Formula; Method; Energy per unit interface area [J/m²]
MoNi4/3C-SiC(110) metal-semiconductor junction; ML-r2SCAN; 1.6
HfC/AlN(000-1) metal-semiconductor junction; ML-r2SCAN; 1.5
Cr on Si(111); ML-r2SCAN; 0.7
ScSi/ZnTe(001) metal-semiconductor junction; ML-r2SCAN; 0.0
ZrNi2Ga/AlGaN2(0001) metal-semiconductor junction; ML-r2SCAN; 0.9
W/ZnS(110) metal-semiconductor junction; ML-r2SCAN; 2.0
PtCoO2/GaN(000-1) metal-semiconductor junction; ML-r2SCAN; -1.5
Sc2Pt/GaN(10-10) metal-semiconductor junction; ML-r2SCAN; -1.0
CaAu5/AlAs(110) metal-semiconductor junction; ML-r2SCAN; 0.3
Sc3FeC4/4H-SiC(0001) metal-semiconductor junction; ML-r2SCAN; 1.6
La/c-BN(001) metal-semiconductor junction; ML-r2SCAN; 1.9
HfIr3/BeTe(001) metal-semiconductor junction; ML-r2SCAN; 1.0
ScPt/InGaP2(110) metal-semiconductor junction; ML-r2SCAN; 0.2
TiPdGe/InGaAs2(001) metal-semiconductor junction; ML-r2SCAN; 0.7
EuSi2/InGaAs2(110) metal-semiconductor junction; ML-r2SCAN; -0.2
ZrOs/AlN(0001) metal-semiconductor junction; ML-r2SCAN; 2.4
K on O-terminated diamond(110); ML-r2SCAN; 0.5
ZrSi2/AlSb(110) metal-semiconductor junction; ML-r2SCAN; 0.8
ScH2/ZnS(110) metal-semiconductor junction; ML-r2SCAN; -0.5
ZrPt3/Ge(111) metal-semiconductor junction; ML-r2SCAN; 0.7
YSi/Ge(110) metal-semiconductor junction; ML-r2SCAN; -0.2
Ti3AlC2/InP(110) metal-semiconductor junction; ML-r2SCAN; -1.0
Ca5Ag3/Si(110) metal-semiconductor junction, with interfacial H; ML-r2SCAN; 0.0
HfPd3/6H-SiC(0001) metal-semiconductor junction; ML-r2SCAN; 1.7